Machine-learning estimates, not calculations

compound, space group, case, functional, migration barrier [eV]
zinc sulfide, "F-43m, #216", "bismuth diffusing interstitially, zinc-blende, q = +3", surrogate r2SCAN, 1.29
indium phosphide, "F-43m, #216", "sulfur diffusing interstitially, zinc-blende, q = +2", ML-r2SCAN, 1.21
Ge, Fd-3m, "Cd migration by the vacancy mechanism, diamond-cubic, on Ge's site, paired with a vacancy of Ge, charge +2", ML-predicted r2SCAN, 0.92
hafnium oxide, "Pca21, #29", "carbon diffusing interstitially, polar orthorhombic, q = +2", estimated r2SCAN, 1.13
SrTiO3, I4/mcm, "Ni migration by the interstitial mechanism, tetragonal, charge +2", ML-HSE06, 2.02
aluminum arsenide, "F-43m, #216", "tantalum diffusing interstitially, zinc-blende, q = +5", surrogate HSE06, 2.55
gold, "Fm-3m, #225", "migration of the Ta_Au–V_Au pair, fcc", surrogate r2SCAN, 0.59
zinc telluride, "F-43m, #216", "sulfur diffusing interstitially, zinc-blende, q = 0", ML-predicted r2SCAN, 0.55
indium oxide, "Ia-3, #206", "nitrogen diffusing interstitially, bixbyite, q = +5", surrogate HSE06, 1.62
cadmium telluride, "F-43m, #216", "migration of the Sn_Cd–V_Cd pair, zinc-blende, q = -2", ML-predicted r2SCAN, 1.36
beryllium oxide, "P63mc, #186", "migration of the Na_Be–V_Be pair, wurtzite, q = -3", estimated r2SCAN, 2.25
SiC, P63mc, "Hf migration by the vacancy mechanism, 4H, on Si's site, paired with a vacancy of Si, charge +1", ML-r2SCAN, 5.47
ordered Si0.5Ge0.5, "F-43m, #216", "chromium diffusing interstitially, ordered zinc-blende, q = +2", ML-estimated r2SCAN, 0.76
cobalt disilicide, "Fm-3m, #225", "migration of the W_Si–V_Si pair, fluorite-type", estimated r2SCAN, 2.25
GeO2, P42/mnm, "As migration by the interstitial mechanism, rutile, charge +3", ML-predicted r2SCAN, 1.83
Sc2O3, Ia-3, "Sn migration by the interstitial mechanism, bixbyite, charge +2", ML-estimated r2SCAN, 1.64
alumina, "R-3c, #167", "arsenic diffusing interstitially, corundum, q = 0", surrogate HSE06, 1.62
MgO, Fm-3m, "Mn migration by the vacancy mechanism, rock-salt, on Mg's site, paired with a vacancy of Mg, charge +1", ML-estimated r2SCAN, 2.84
titanium dioxide, "I41/amd, #141", "fluorine diffusing interstitially, anatase, q = -1", surrogate HSE06, 0.57
titanium carbide, "Fm-3m, #225", "migration of the Sn_C–V_C pair, rock-salt", estimated r2SCAN, 5.38
tungsten disulfide, "P63/mmc, #194", "arsenic diffusing interstitially, bulk 2H, q = 0", estimated r2SCAN, 0.83
niobium, "Im-3m, #229", "migration of the Au_Nb–V_Nb pair, bcc", ML-estimated r2SCAN, 1.23
ZrO2, P21/c, "As migration by the interstitial mechanism, monoclinic, charge +3", ML-HSE06, 3.04
lithium tantalate, "R3c, #161", "cobalt diffusing interstitially, rhombohedral, q = +2", estimated HSE06, 1.9